Surrogate-model predictions

Task: estimate the estimated hybrid DFT (HSE06) result for Ta on Zr's site next to interstitial C in monoclinic ZrO2 in P21/c.
Answer: Eb (Ta_Zr^{×} + C_i′′ → (Ta_Zr-C_i)′′, positive means attraction) 0.55 eV

Task: estimate the surrogate hybrid DFT (HSE06) result for Ca on Al's site next to Sc on Al's site in alpha-Al2O3 in R-3c.
Answer: Eb (neutral pair from neutral constituents, positive means attraction) 0.27 eV

Q: What does ML-hybrid DFT (HSE06) give for Te on Si's site next to Ti on Si's site in 4H-SiC in P63mc?
A: The Eb (neutral pair from neutral constituents, positive means attraction) is 0.39 eV.

Q: What does estimated hybrid DFT (HSE06) give for a N_i-Li_i pair in quartz (silica) in P3221?
A: The Eb (Li_i^{•} + N_i^{×} → (Li_i-N_i)^{•}, positive means attraction) is 0.41 eV.

Q: What does ML-predicted hybrid DFT (HSE06) give for Be on In's site next to interstitial Fe in bixbyite In2O3 in Ia-3?
A: The Eb (Fermi energy at mid-gap, positive means attraction) is 2.02 eV.

Task: estimate the ML-predicted hybrid DFT (HSE06) result for Ni on Hf's site next to Zr on Hf's site in HfO2 in Pca21.
Answer: Eb (Ni_Hf′ + Zr_Hf^{×} → (Ni_Hf-Zr_Hf)′, positive means attraction) 0.04 eV

Task: estimate the estimated hybrid DFT (HSE06) result for a Li_i-Pd_Si pair in silicon-I.
Answer: Eb (neutral pair from neutral constituents, positive means attraction) 0.97 eV

Task: estimate the ML-hybrid DFT (HSE06) result for a Te_O-N_O pair in sinoite (disilicon dinitride oxide).
Answer: Eb (N_O′ + Te_O^{×} → (N_O-Te_O)′, positive means attraction) 0.15 eV

Q: What does ML-estimated hybrid DFT (HSE06) give for Lu on Ga's site next to N on O's site in beta-Ga2O3 in C2/m?
A: The Eb (Fermi level at the host's own trapped hole's level, positive means attraction) is -0.8 eV.

Task: estimate the ML-hybrid DFT (HSE06) result for a Fe_Al-Ca_Al pair in wurtzite aluminum nitride in P63mc.
Answer: Eb (Fermi energy at mid-gap, positive means attraction) 0.16 eV

Task: estimate the estimated hybrid DFT (HSE06) result for Mg on B's site next to Mo on B's site in BN in F-43m.
Answer: Eb (Mg_B′ + Mo_B^{•} → (Mg_B-Mo_B)^{×}, positive means attraction) 1.08 eV

Q: What does ML-estimated hybrid DFT (HSE06) give for a Mn_Ga-Cl_N pair in wurtzite gallium nitride in P63mc?
A: The Eb (Fermi energy at the conduction band edge, positive means attraction) is 1.19 eV.